These notes report only estimates from a machine-learned model of what the named methods would give, not calculations or measurements. Some random noise has been added.

Evaluating the segregation energy per atom (most stable interface position minus a position inside the semiconductor) for the gadolinium disilicide/silicon (001) heterointerface hosting Mn at an interstitial site (remark: an idealized interface) with ML-estimated r2SCAN meta-GGA gives about -2.8 eV.
When one N atom in place of a host Si atom placed at the a-ZrO1.71N0.19-on-SiGe3 (001) interface (remark: an idealized interface; a learned potential made the glass) is treated with ML-estimated r2SCAN meta-GGA, the best-site segregation energy (interface minus semiconductor interior) is -2.38 eV.
Going by ML-estimated r2SCAN meta-GGA, the segregation energy (best interface site versus semiconductor bulk, negative values favour pile-up) for the Au_i defect at the silicon (001) face beneath a layer of yttrium dihydride (relaxed from COD 9009050) (remark: an idealized interface) should be -1.56 eV.
This section concerns Hf3Rh5 on germanium (001) with one C atom in place of a host Ge atom at the interface (remark: an idealized interface), whose segregation energy (dopant energy at the best interface site minus that inside the semiconductor) in ML-estimated r2SCAN meta-GGA is -1.2 eV.
The ML-estimated r2SCAN meta-GGA bulk-to-interface segregation energy for a single Ta interstitial at the boundary between silicon (001) and a film of a-Hf2La2O7 (remark: an idealized interface; a learned potential made the glass) is 0.8 eV.
This section concerns the a-Y0.8Sr0.2O1.4/silicon (001) interface with a single Pt interstitial (remark: an idealized interface; a learned potential made the glass), whose bulk-to-interface transfer energy (dopant energy at the best interface site minus that in the semiconductor) in ML-estimated r2SCAN meta-GGA is about -0.2 eV.
In this work, the segregation energy per atom (most stable interface position minus a position inside the semiconductor) for interstitial Fe sitting between the Ti5Ge3 film and the SiGe (110) surface (remark: an idealized interface) at the ML-estimated r2SCAN meta-GGA level is -2.2 eV.
For the solute segregation energy (energy with the dopant at its preferred interface site less that with it in the semiconductor) of an interstitial Au atom at the niobium digermanide/germanium (110) interface (remark: an idealized interface), ML-estimated r2SCAN meta-GGA yields -2.65 eV.
Evaluating the interfacial segregation energy (energy at the preferred interface site, taking the semiconductor interior as zero) for B on the Si sublattice in the interfacial region of diplatinum silicide/silicon (110) (remark: an idealized interface) with ML-estimated r2SCAN meta-GGA gives about -0.1 eV.
For one O atom in an interstitial position located at the silicon (001)/lead boundary (remark: an idealized interface), the segregation energy (negative when the best interface site is more stable than a site inside the semiconductor) expected from ML-estimated r2SCAN meta-GGA is about -0.30 eV.
